| crystal | functional | remark | result |
|---|---|---|---|
| SrSnO3/SrHf0.25Sn0.75O3 on Ba0.5Ca0.5ZrO3(001) | an ML model of a dielectric-dependent hybrid+SOC | this method failed a lab check | band offset VBM(SrSnO3) − VBM(SrHf0.25Sn0.75O3) 0.01 eV |
| LaGaO3/Sr0.5Ca0.5SnO3 on AgNbO3(001) | an ML model of a dielectric-dependent hybrid+SOC | this method failed a lab check | band offset VBM(LaGaO3) − VBM(Sr0.5Ca0.5SnO3) 0.71 eV |
| interface of PbTiO3 with AgNbO3, strained to PrScO3 (001) | an ML model of a dielectric-dependent hybrid+SOC | this method failed a lab check | band offset VBM(PbTiO3) − VBM(AgNbO3) 0.26 eV |
| interface of PbHfO3 with KTa0.75Nb0.25O3, strained to BiScO3 (001) | an ML model of a dielectric-dependent hybrid+SOC | this method failed a lab check | band offset VBM(PbHfO3) − VBM(KTa0.75Nb0.25O3) 0.81 eV |
| interface of K0.5Na0.5Ta0.5Nb0.5O3 with NaSbO3, strained to SrTiO3 (001) | an ML model of a dielectric-dependent hybrid+SOC | this method failed a lab check | band offset VBM(K0.5Na0.5Ta0.5Nb0.5O3) − VBM(NaSbO3) 0.65 eV |
| interface of Ba0.5Pb0.5TiO3 with KTaO3, strained to SrTiO3 (001) | an ML model of a dielectric-dependent hybrid+SOC | this method failed a lab check | band offset VBM(Ba0.5Pb0.5TiO3) − VBM(KTaO3) 1.22 eV |
| NaSbO3/PbZrO3 on GdScO3(001) | an ML model of a dielectric-dependent hybrid+SOC | this method failed a lab check | band offset VBM(NaSbO3) − VBM(PbZrO3) -1.53 eV |
| Sr0.5Pb0.5Ti0.75Ge0.25O3/Ba0.5Sr0.5Sn0.25Ti0.75O3 on SrHfO3(001) | an ML model of a dielectric-dependent hybrid+SOC | this method failed a lab check | band offset VBM(Sr0.5Pb0.5Ti0.75Ge0.25O3) − VBM(Ba0.5Sr0.5Sn0.25Ti0.75O3) 0.67 eV |
| interface of SrSnO3 with KTaO3, strained to SrZr0.5Ti0.5O3 (001) | an ML model of a dielectric-dependent hybrid+SOC | this method failed a lab check | band offset VBM(SrSnO3) − VBM(KTaO3) -0.55 eV |
| interface of KNbO3 with CuSnO3, strained to KTaO3 (001) | an ML model of a dielectric-dependent hybrid+SOC | this method failed a lab check | band offset VBM(KNbO3) − VBM(CuSnO3) 0.21 eV |
| interface of β-Al0.5Sc0.25Ga1.25O3 with β-Al0.75In0.5Ga0.75O3, strained to β-AlGaO3 (001) | an ML model of a dielectric-dependent hybrid+SOC | this method failed a lab check | band offset VBM(β-Al0.5Sc0.25Ga1.25O3) − VBM(β-Al0.75In0.5Ga0.75O3) -0.18 eV |
| interface of β-Al1.25Ga0.75O3 with β-Al0.5Ga1.5O3, strained to β-Al1.25In0.25Ga0.5O3 (010) | an ML model of a dielectric-dependent hybrid+SOC | this method failed a lab check | band offset VBM(β-Al1.25Ga0.75O3) − VBM(β-Al0.5Ga1.5O3) -0.15 eV |
| interface of PbZr0.25Sn0.75O3 with Ba0.5Sr0.5TiO3, strained to LaScO3 (001) | an ML model of a dielectric-dependent hybrid+SOC | this method failed a lab check | band offset VBM(PbZr0.25Sn0.75O3) − VBM(Ba0.5Sr0.5TiO3) 0.21 eV |
| interface of LaGaO3 with LaAl0.5Ga0.5O3, strained to LSAT (001) | an ML model of a dielectric-dependent hybrid+SOC | this method failed a lab check | band offset VBM(LaGaO3) − VBM(LaAl0.5Ga0.5O3) -0.05 eV |
| interface of β-Ga2O3 with β-Al1.25Ga0.75O3, strained to β-In0.25Ga1.75O3 (001) | an ML model of a dielectric-dependent hybrid+SOC | this method failed a lab check | band offset VBM(β-Ga2O3) − VBM(β-Al1.25Ga0.75O3) 0.20 eV |
| interface of PbHf0.5Ge0.5O3 with KNbO3, strained to KTaO3 (001) | an ML model of a dielectric-dependent hybrid+SOC | this method failed a lab check | band offset VBM(PbHf0.5Ge0.5O3) − VBM(KNbO3) 0.68 eV |
| La0.5Y0.5ScO3/PbSnO3 on NdGaO3(001) | an ML model of a dielectric-dependent hybrid+SOC | this method failed a lab check | band offset VBM(La0.5Y0.5ScO3) − VBM(PbSnO3) -0.52 eV |
| interface of Sr0.5Ca0.5Zr0.75Sn0.25O3 with SrZrO3, strained to LaInO3 (001) | an ML model of a dielectric-dependent hybrid+SOC | this method failed a lab check | band offset VBM(Sr0.5Ca0.5Zr0.75Sn0.25O3) − VBM(SrZrO3) -0.06 eV |
| Ba0.5Pb0.5SnO3/SrSn0.75Ti0.25O3 on La0.5Y0.5ScO3(001) | an ML model of a dielectric-dependent hybrid+SOC | this method failed a lab check | band offset VBM(Ba0.5Pb0.5SnO3) − VBM(SrSn0.75Ti0.25O3) 0.48 eV |
| interface of LaScO3 with NaSbO3, strained to SrTiO3 (001) | an ML model of a dielectric-dependent hybrid+SOC | this method failed a lab check | band offset VBM(LaScO3) − VBM(NaSbO3) 0.84 eV |
| interface of KTaO3 with Ba0.5Pb0.5Hf0.75Ti0.25O3, strained to SrTiO3 (001) | an ML model of a dielectric-dependent hybrid+SOC | this method failed a lab check | band offset VBM(KTaO3) − VBM(Ba0.5Pb0.5Hf0.75Ti0.25O3) -1.01 eV |
| interface of LaScO3 with PbTiO3, strained to K0.5Ag0.5TaO3 (001) | an ML model of a dielectric-dependent hybrid+SOC | this method failed a lab check | band offset VBM(LaScO3) − VBM(PbTiO3) -1.09 eV |
| interface of β-AlGaO3 with β-In0.25Ga1.75O3, strained to β-Al1.5Ga0.5O3 (−201) | an ML model of a dielectric-dependent hybrid+SOC | this method failed a lab check | band offset VBM(β-AlGaO3) − VBM(β-In0.25Ga1.75O3) -0.40 eV |
| interface of YScO3 with LaAl0.5Sc0.5O3, strained to Ba0.5Ca0.5Zr0.5Hf0.5O3 (001) | an ML model of a dielectric-dependent hybrid+SOC | this method failed a lab check | band offset VBM(YScO3) − VBM(LaAl0.5Sc0.5O3) 0.05 eV |